Surrogate-model predictions

bulk 2H-MoS2, complex of a vacancy on the S site and a K atom at an interstitial site by ML-estimated HSE06 => complex binding energy for total charge 0 0.8 eV
4H-SiC, Pd on Si's site next to interstitial C by estimated HSE06 (remark: shallow levels aren't counted) => -1/-2 level, VBM-referenced 2.65 eV
α-quartz SiO2, Mg on Si's site next to Te on O's site by surrogate HSE06 => reaction energy gain for Mg_Si(-1) + Te_O(0) → Mg_Si–Te_O(-1) 2.87 eV
bixbyite In2O3 [Ia-3], Cd_In-Sc_In complex by estimated HSE06 => complex binding energy, Cd_In(+1) + Sc_In(0) → Cd_In–Sc_In(+1) 0.36 eV
ZB GaAs, Cu_Ga-Ge_Ga pair by ML-HSE06 => binding energy associated with Cu_Ga(-2) + Ge_Ga(+1) → Cu_Ga–Ge_Ga(-1) 0.58 eV
hexagonal La2O3, nearest-neighbour configuration of substitutional Zr on the La site and F at a site normally held by O by surrogate HSE06 => binding energy (positive if they attract) (F_O(+1) + Zr_La(+1) → F_O–Zr_La(+2)) 0.17 eV
cubic AlAs, one F atom in place of a host As atom and the Mg-on-Al substitution on neighbouring sites by surrogate HSE06 (remark: shallow levels aren't counted) => E(+1/0) − E_VBM 1.26 eV
crystalline InGaZnO4, with Ga and Zn ordered in rows, mobile interstitial Ti carrying total charge +2 by ML-r2SCAN => activation energy for migration 1.1 eV
wurtzite GaN, complex of a single Ga vacancy and one O atom in an interstitial position at nearest-neighbour separation by ML-estimated HSE06 (remark: shallow levels aren't counted) => +2/+1 level relative to the VBM 0.21 eV
quartz-type GeO2, Li on the Ge sublattice and the Lu-on-Ge substitution on neighbouring sites by estimated HSE06 => defect-pair binding energy for Li_Ge(-3) + Lu_Ge(-1) → Li_Ge–Lu_Ge(-4) -1.61 eV
diamond cubic Si [Fd-3m], interstitial Na in the first coordination shell of an interstitial Na atom by ML-predicted HSE06 => energy lowering upon pairing, Na_i(+1) + Na_i(+1) + 2 e⁻ → Na_i–Na_i(0) -0.03 eV
alpha-Al2O3 [R-3c], potassium at an aluminum site beside beryllium at an aluminum site by ML-HSE06 (remark: shallow levels aren't counted) => +1/0 thermodynamic level (from VBM) 1.19 eV
beta-Si3N4, O at a N site next to Zr substituting for Si by ML-predicted HSE06 => charge-neutral pair binding energy 1.13 eV
monoclinic ZrO2 [P21/c], Ba at a Zr site next to Sc on the Zr site by ML-predicted HSE06 => reaction energy gain for Ba_Zr(-2) + Sc_Zr(-1) → Ba_Zr–Sc_Zr(-3) -0.16 eV
polar orthorhombic HfO2, O vacancy as a nearest neighbour of the Cu-on-Hf substitution by ML-predicted HSE06 => binding energy (positive if they attract) (Cu_Hf(-2) + v_O(+2) → Cu_Hf–v_O(0)) 2.02 eV
diamond, Mg on C's site next to interstitial Cu by ML-estimated HSE06 => reaction energy gain for Mg_C(-1) + Cu_i(+1) → Mg_C–Cu_i(0) 3.41 eV
beta-Ga2O3 [C2/m], one Li atom in an interstitial position in the first coordination shell of the C-on-Ga substitution by estimated HSE06 => binding energy (positive if they attract) (C_Ga(+1) + Li_i(+1) → C_Ga–Li_i(+2)) 0.38 eV
zinc-blende ZnS, complex of a vacant Zn site and a Fe atom at an interstitial site by surrogate HSE06 => binding energy (Fermi level at the valence band's top) 1.3 eV
fluorite CaF2, interstitial Cu atom and Te on the F sublattice on neighbouring sites by ML-HSE06 (remark: shallow levels aren't counted) => position of the +4/+3 level above the VBM 1.8 eV
CuAu-I ordered InGaAs2 [P-4m2], one Be atom in place of a host Ga atom in the first coordination shell of a single La atom replacing Ga, an ordered alloy by ML-HSE06 => binding energy with pair and constituents neutral 0.2 eV
GaP [F-43m], Se hopping via vacancies, zinc-blende, on P's site, paired with a vacancy of P, charge +2 by ML-r2SCAN => migration barrier 2.74 eV
zinc-blende SiGe, 1NN complex of one Mg atom in place of a host Ge atom with a single P atom replacing Si, an ordered alloy by ML-estimated HSE06 => defect-pair binding energy for Mg_Ge(0) + P_Si(+1) → Mg_Ge–P_Si(+1) 0.88 eV
cubic CeO2, nearest-neighbour pair of an interstitial Mn atom and Sb substituting for Ce by surrogate HSE06 (remark: shallow levels aren't counted) => energy of the +6/+5 transition above the valence band top 0.79 eV
zinc-blende InP [F-43m], B at a site normally held by In paired with a vacancy on the P sublattice at nearest-neighbour distance by estimated HSE06 => binding energy of the neutral pair 0.25 eV